crystal; symmetry; case; functional; remark; result
Pm-3m TmIn3(110)/Fm-3m CdF2(110) Schottky contact; -; -; ML-r2SCAN+rVV10 with HSE06 band edges; "this method failed a lab check; 4f levels left out"; n-type Schottky barrier height 0.0 eV
Al0.3125Ga0.6875As/Al0.0625Ga0.9375As on Al0.5625Ga0.4375As(110); -; -; ML-HSE06+SOC; this method failed a lab check; valence band offset (first layer relative to the second layer) -0.1 eV
Al5IrP4Te2; P42/mmc, no. 131; -; ML-r2SCAN meta-GGA; -; estimated band gap Eg 0.0 eV
Y(0001) on NaF(001); -; -; ML-r2SCAN+rVV10 with HSE06 band edges; -; n-type Schottky barrier height 1.6 eV
Ge2BAs; I-42d, no. 122; As–B exchange defect, charge: 0; ML-r2SCAN meta-GGA; -; formation energy of a pair of neighbouring anti-site defects 2.1 eV
PbCrAlO4F5; P2, no. 3; -; ML-r2SCAN+rVV10; -; electron band mass 4 m₀
SiMo on amorphous SiO2; -; -; ML-r2SCAN meta-GGA; "a learned potential made the glass; this method failed a lab check"; effective work function 4.3 eV
PbSn2GeTe4; Pm; interstitial H; an ML model of the study of a defect (r2SCAN, against HSE06's band edges); further charges may be stable; mid-gap defect formation energy in the most favourable chemical-potential limit 1.5 eV